Estimated by a model fitted to DFT

Crystal	Functional	Work per unit area to separate the interface into two free surfaces [J/m^2]
Sc5Si3(10-10) (P63/mcm) covered by WC(10-11) (P-6m2)	estimated r²SCAN+rVV10	4.2